Surrogate-model predictions

Formula  Method  Remark  Result
P63/mmc AuSn(10-11) on Pm-3m RuAl(100)  surrogate r2SCAN+rVV10  -  ideal work of separation (W_sep) 3.9 J/m^2
tetragonal AlInP2 (001) [zincblende (100)]/cubic Li2Te (111)  surrogate r2SCAN+rVV10  -  ideal work of separation (W_sep) 0.8 J/m^2
hexagonal V2AlC (0001)/tetragonal Sn (100)  surrogate r2SCAN+rVV10  -  ideal work of separation (W_sep) 3.3 J/m^2
orthorhombic V3B4 (001)/hexagonal AuSn (0001)  surrogate r2SCAN+rVV10  -  ideal work of separation (W_sep) 3.3 J/m^2
cubic HgPo (110)/cubic AlSb (110)  surrogate r2SCAN+rVV10  this method failed a lab check: work of separation  ideal work of separation (W_sep) 1.1 J/m^2
tetragonal Nb4N5 (001)/tetragonal RuO2 (110)  surrogate r2SCAN+rVV10  -  ideal work of separation (W_sep) 2.7 J/m^2
cubic LaRu2 (110)/cubic LaCd (110)  surrogate r2SCAN+rVV10  -  ideal work of separation (W_sep) 2.9 J/m^2
cubic PdCu3 (110)/hexagonal BaAg5 (0001)  surrogate r2SCAN+rVV10  -  ideal work of separation (W_sep) 2.5 J/m^2
orthorhombic BaCO3 (100)/hexagonal Na3Sb (0001)  surrogate r2SCAN+rVV10  -  ideal work of separation (W_sep) 0.8 J/m^2
tetragonal FeNi (001)/hexagonal Ti2GaC (0001)  surrogate r2SCAN+rVV10  -  ideal work of separation (W_sep) 4.2 J/m^2
hexagonal Co (10-10)/cubic Au (110)  surrogate r2SCAN+rVV10  -  ideal work of separation (W_sep) 3.3 J/m^2
hexagonal Ni3N (0001)/hexagonal ThIr5 (0001)  surrogate r2SCAN+rVV10  -  ideal work of separation (W_sep) 5 J/m^2
P6/mmm MgB2(10-10) on I-42d AgInS2(110)  surrogate r2SCAN+rVV10  this method failed a lab check: work of separation  ideal work of separation (W_sep) 1.6 J/m^2
P63/mmc Ta3AlC2(0001) on Fm-3m K2Se(110)  surrogate r2SCAN+rVV10  this method failed a lab check: work of separation  ideal work of separation (W_sep) 1.2 J/m^2
Ta (110)/scheelite-type SrMoO4 (112)  surrogate r2SCAN+rVV10  this method failed a lab check: a work of adhesion's change between two substrates  separation work 1.9 J/m^2
tetragonal Bi2OS2 (001)/cubic SrTiO3 (100)  surrogate r2SCAN+rVV10  -  ideal work of separation (W_sep) 1.2 J/m^2
trigonal Sb2Te (0001)/hexagonal LaSeF (0001)  surrogate r2SCAN+rVV10  this method failed a lab check: work of separation  ideal work of separation (W_sep) 0.4 J/m^2
orthorhombic CoB (001)/cubic YB12 (111)  surrogate r2SCAN+rVV10  -  ideal work of separation (W_sep) 5.3 J/m^2
hexagonal Tm (10-11)/hexagonal Mg (0001)  surrogate r2SCAN+rVV10  -  ideal work of separation (W_sep) 1.8 J/m^2
Ti (0001)/ζ-Fe2N-type W2C (111)  surrogate r2SCAN+rVV10  this method has passed no lab check, and failed one on pairs that react  separation work 5.1 J/m^2
tetragonal Pt2Si (112)/tetragonal In (001)  surrogate r2SCAN+rVV10  -  ideal work of separation (W_sep) 2.3 J/m^2
W (110)/lithium metasilicate-type Li2SiO3 (100)  surrogate r2SCAN+rVV10  this method failed a lab check: a work of adhesion's change between two substrates  separation work 0.8 J/m^2
orthorhombic WP2 (010)/hexagonal Pt2B (0001)  surrogate r2SCAN+rVV10  -  ideal work of separation (W_sep) 2.4 J/m^2
orthorhombic Ni3B (001)/tetragonal WB (001)  surrogate r2SCAN+rVV10  -  ideal work of separation (W_sep) 4.9 J/m^2
Fd-3m ZnFe2O4(111) on P-4m2 AlInAs2(100) [zincblende (110)]  surrogate r2SCAN+rVV10  -  ideal work of separation (W_sep) 1.4 J/m^2
hexagonal Ni3N (0001)/tetragonal BaTe3 (101)  surrogate r2SCAN+rVV10  this method failed a lab check: work of separation  ideal work of separation (W_sep) 2.2 J/m^2
Im-3m W(100) on I4/mmm SrGa4(101)  surrogate r2SCAN+rVV10  -  ideal work of separation (W_sep) 3.8 J/m^2
hexagonal MoTe2 (0001)/cubic ScNiSb (110)  surrogate r2SCAN+rVV10  -  ideal work of separation (W_sep) 0.7 J/m^2
hexagonal MgB2 (10-11)/cubic Cs (110)  surrogate r2SCAN+rVV10  -  ideal work of separation (W_sep) 0.7 J/m^2
Cmcm TiSi2(010) on P-62m TaN(10-10)  surrogate r2SCAN+rVV10  -  ideal work of separation (W_sep) 3.7 J/m^2
P21/m MoTe2(001) on Fm-3m TbTe(100)  surrogate r2SCAN+rVV10  -  ideal work of separation (W_sep) 0.8 J/m^2
P63/mmc Ti3AlC2(0001) on Pm-3m KMnF3(111)  surrogate r2SCAN+rVV10  this method failed a lab check: work of separation  ideal work of separation (W_sep) 2.6 J/m^2